Neural-network predictions for real and hypothetical materials (not simulated directly):

Compound; Symmetry; Theory; Result
AuNiGa2; P6322; ML-r²SCAN; resistivity times mean free path along best axis 9.6 ×10⁻¹⁶ Ω m²
Ba₂SbO₆H₃; P6̄2m, #189; ML-r²SCAN; largest clamped film e31f 0.267 C/m²